Estimates, from a fitted model

# ML-estimated static dielectric constant; ML-estimated volume per atom [Å^3]; ML-estimated melting point [kelvins]; ML-estimated formation enthalpy [eV per atom]; ML-estimated Debye characteristic temperature [K]
Co2CO4 | 8.2 10.0 1396 -1.45 500
F4K2Fe | 7.0 15.9 1066 -2.83 340
Ho8Zn4Sr5O21 | 17.3 13.4 2055 -3.29 410
AlLaCaO4 | 20.0 12.4 2118 -3.60 560
MnKAsO4 | 8.1 15.1 1292 -1.94 350
NaTa0.7Nb0.3O3 | 83 12.1 1711 -2.82 480
Fe3Ca4PrO10 | 20.5 12.6 1819 -2.73 470
NaAg3Ir2O6 | 10.7 13.1 1226 -0.74 250
Sr1.8Ba0.2HoNbCe0.018O6.036 | 29.9 14.2 2589 -3.42 440
Nd3YCa4O10 | 20.9 14.9 2182 -3.55 450
Sr2Hf2MgO7 | 21.4 13.1 2465 -3.58 490
N3NiYb | 19.6 10.8 1465 -0.51 400
Gd1.94Dy0.06MnCoO6 | 17.6 11.3 1833 -2.81 420
Li3IO5 | 9.1 10.3 1070 -1.51 480
CoK2F5 | 6.2 15.3 976 -2.66 300
NiGd2O4 | 22.5 12.4 2153 -3.02 380